Neural-network predictions for real and hypothetical materials (not calculations).

CdInAsO (space group R3m, no. 160), Ti-on-Cd substitution
functional: ML-r2SCAN+rVV10 with HSE06 band edges
remark: further charges may be stable
(0/1-) acceptor level above the valence band: 0.61 eV

Fm-3m NaCl(100) on Cmcm HfS5(010)
functional: ML-r2SCAN+rVV10
remark: this method failed a lab check
work of separation: 0.21 J/m^2

N7H4Cl4FGaO (space group P21/m)
functional: ML-DFT-HSE06
estimated band-gap energy: 2.23 eV

Im-3m Cr (111) on a R-3m SrZrN2 (10-14) substrate
functional: ML-r2SCAN+rVV10 with HSE06 band edges
remark: this method failed a lab check
Schottky barrier Φ_n: -0.27 eV

R-3m PtCoO2 (0001) on Im-3m Li (110)
functional: ML-r2SCAN+rVV10
remark: this method failed a lab check
work of separation: 5.19 J/m^2

Hf2Zr3Ni5S15 (space group P2_1/c, no. 14)
functional: ML-r2SCAN+rVV10
estimated band-gap energy: 0.36 eV

Ti3TaN2(010) slab (space group Cmcm, no. 63)
functional: ML-RPBE
CO adsorption energy (RPBE): -2.35 eV

Rb4Na2AsP (space group Cm, no. 8)
functional: ML-r2SCAN+rVV10
hole eff. mass: 3.10 m_e

amorphous Ga66N34
functional: ML-DFT-r2SCAN
remark: a learned potential made the glass; the modulus is about 15% above a fully relaxed glass's
Young's modulus of elasticity: 106 GPa

LuO(NO3) (space group Aem2)
functional: ML-r2SCAN+rVV10
hole eff. mass: 3.09 m_e

ZrRh3 on diamond(001)
functional: ML-r2SCAN with HSE06 band edges
remark: this method failed a lab check
Schottky barrier Φ_n: 4.29 eV

amorphous B52Co46Cr2
functional: ML-DFT-r2SCAN
remark: a learned potential made the glass
formation energy: -0.04 eV per atom

junction between AlGaAs (81.25% Al) and MgS, strained to AlAs0.875P0.125 (001)
functional: ML-HSE06+SOC
remark: this method failed a lab check
CBM of MgS relative to Al0.8125Ga0.1875As: 0.14 eV

Sr2InAlSe5 (space group Cmc21), In on Al's site
functional: ML-DFT-HSE06
remark: further charges may be stable
(1+/0) donor level above the valence band: 0.08 eV

GdTaO4 (space group C2/c, no. 15), vacancy on the Ta sublattice
functional: ML-DFT-HSE06
remark: further charges may be stable
(0/1-) acceptor level above the valence band: 2.05 eV

Li2CuVSe2S2 (space group Pmm2, no. 25)
functional: ML-DFT-r2SCAN
remark: without LO-TO splitting
highest Γ-point phonon frequency: 474 cm-1